Surrogate-model predictions

the body-centered cubic W (100)/hexagonal Hf (10-11) interface was studied in ML-predicted r2SCAN+rVV10, where its work of separation equals 5.6 J m⁻².
Within ML-predicted r2SCAN+rVV10, the hexagonal MnSb (10-10)/B2 LiTl (110) interface is found to have a work of separation of 1.1 J m⁻².
R-3m LiRhO2(10-14) on I4/mmm CaO2(001) was studied in ML-predicted r2SCAN+rVV10, where its work of separation equals 0.8 J m⁻².
Fm-3m Ir(111) on Fm-3m Pb(110) was studied in ML-predicted r2SCAN+rVV10, where its work of separation equals 2.5 J m⁻².
Within ML-predicted r2SCAN+rVV10, the CrSi2-type NbGe2 (0001)/B2 SmRh (111) interface is found to have a work of separation of 3.4 J m⁻².
Within ML-predicted r2SCAN+rVV10, the cubic ScAuSn (100)/hexagonal BN (0001) interface is found to have a work of separation of 0.3 J m⁻².
the cubic HfW2 (100)/pyrite-type PdAs2 (100) interface was studied in ML-predicted r2SCAN+rVV10, where its work of separation equals 3.8 J m⁻².
Within ML-predicted r2SCAN+rVV10, P63/mmc LaSeF(10-10) on P4mm PbTiO3(100) is found to have a work of separation of 0.8 J m⁻².
P21/c MoO2(10-1) on P-3m1 SrMg2Bi2(0001) was studied in ML-predicted r2SCAN+rVV10 (remark: this method failed a lab check: work of separation), where its work of separation equals 1.1 J m⁻².
Within ML-predicted r2SCAN+rVV10, the SnSe (100) [Pnma]/tetragonal KN3 (100) interface is found to have a work of separation of 0.2 J m⁻².
the CrSi2-type TaGe2 (0001)/trigonal Ge2Sb2Te5 (0001) interface was studied in ML-predicted r2SCAN+rVV10 (remark: this method failed a lab check: work of separation), where its work of separation equals 1.1 J m⁻².
Within ML-predicted r2SCAN+rVV10, the orthorhombic CaTi2O4 (010)/fcc Cu (100) interface is found to have a work of separation of 2 J m⁻².